# Learned estimates of DFT results for known or invented materials (not calculations)

Q: What does ML-r²SCAN+rVV10 give for a-In₂O₃-SnO₂ (44.9 mol% In₂O₃, balance SnO₂) (remark: a learned potential made the glass)?
A: The formation energy relative to the pure elements is -1.8 eV atom⁻¹.

Task: estimate the ML-HSE06 result for TlAcTe₂ in R-3m.
Answer: optical dielectric constant 7.7

Task: estimate the ML-r²SCAN+U result for Ba₃Ti₂VO₉ in C2/m.
Answer: effective hole mass 5 m₀

Q: What does ML-r2SCAN give for a neutral In vacancy in Pd4InAl in P21/m (In-rich)?
A: The energy of formation is 2.3 eV.